To the reader: each result here is what a machine-learned model estimates the named functional would give, not a calculation or measurement. Some random noise has been added.

ML-estimated HSE06 predicts the interstitial-to-cluster binding energy for the defect in Ge made by adding the Hf interstitial to the Sb3V complex (remark: all defects neutral) to be 1.71 eV.
Next is the nearest-neighbour configuration of interstitial H and a single Cl interstitial in silicon, where ML-estimated HSE06 puts the complex binding energy (sum of the two neutral formation energies minus that of the neutral pair) at 1.26 eV.
At the ML-estimated HSE06 level, the incremental interstitial binding energy for the Fe_i defect bound to the dopant-decorated vacancy Si3V in germanium (remark: all defects neutral) is about 4.39 eV.
The short answer is that the ML-estimated HSE06 neutral-state binding energy for the first-neighbour pair formed by Mn at a site normally held by Si and substitutional vanadium on the Si site in Si (Fd-3m) is 2.8 eV.
Within the ML-estimated HSE06 approximation, the neutral-state binding energy for Cd occupying one Ge site and Ag at an interstitial site in adjacent positions in the Ge lattice takes the value about 1.53 eV.
With ML-estimated HSE06, the interstitial-to-cluster binding energy for the complex formed when the H interstitial joins the vacancy-dopant cluster Sb2V in Ge (remark: all defects neutral) is 2.1 eV.
Note that the ML-estimated HSE06 total binding energy (energy released on assembling the neutral cluster from isolated neutral defects) for a cluster of one Sb and one Mg substituted next to a vacancy in Si (Fd-3m) is 4.4 eV.
Next is the first-neighbour pair formed by Te on the Si sublattice and interstitial Au in silicon, where ML-estimated HSE06 puts the pair dissociation energy (energy needed to split the neutral pair into isolated neutral defects) at 0.5 eV.
The neutral complex binding energy that ML-estimated HSE06 assigns to SiGe, ordered as zinc blende (the real alloy is random) with the W_i defect sitting right next to the B interstitial is 2.0 eV.
Our ML-estimated HSE06 estimate of the binding energy (energy released when two neutral defects form a neutral pair) for Ag substituting for Ge immediately neighbouring a single Cr interstitial in germanium is about 1.6 eV.
ML-estimated HSE06 | the Pd_i defect added to the Be4V complex in Si (Fd-3m) | interstitial binding energy (relative to the existing neutral cluster and a distant neutral interstitial, positive if bound) | 2.29 eV
Using ML-estimated HSE06, we find that the trap binding energy (last interstitial only, all species neutral, positive if trapped) for a single C4V defect in Ge (Fd-3m) with one Ni atom in an interstitial position attached is 2.16 eV.
